Neural-network predictions for materials that may not exist (not simulated directly).

CoSn2 on AlGaAs2(001) by ML-r2SCAN with HSE06 band edges (remark: this method failed a lab check) => φBn 1.00 eV
H-terminated diamond(100) covered by Be5Au by ML-r2SCAN with HSE06 band edges (remark: this method failed a lab check) => φBn 4.91 eV
VZn3 on Si(110) by ML-r2SCAN with HSE06 band edges (remark: this method failed a lab check) => φBn 0.47 eV
Zr3Cu4Si2 on Si(110) by ML-r2SCAN with HSE06 band edges (remark: this method failed a lab check) => φBn 0.28 eV
PtGe2 on Si(001) by ML-r2SCAN with HSE06 band edges (remark: this method failed a lab check) => φBn 0.72 eV
c-BN(110) covered by W5Si3 by ML-r2SCAN with HSE06 band edges (remark: this method failed a lab check) => φBn 3.00 eV
YCu5 on ZnO(0001) by ML-r2SCAN with HSE06 band edges (remark: this method failed a lab check) => φBn -0.60 eV
Pd2Si on c-BN(001) by ML-r2SCAN with HSE06 band edges (remark: this method failed a lab check) => φBn 3.27 eV
HfGe on GaN(10-10) by ML-r2SCAN with HSE06 band edges (remark: this method failed a lab check) => φBn 0.64 eV
SiGe(110) covered by Cr3Si by ML-r2SCAN with HSE06 band edges (remark: this method failed a lab check) => φBn 0.61 eV
Rh3Te2 on CdS(0001) by ML-r2SCAN with HSE06 band edges (remark: this method failed a lab check) => φBn 0.27 eV
Si(110) covered by Zr2Rh by ML-r2SCAN with HSE06 band edges (remark: this method failed a lab check) => φBn 0.38 eV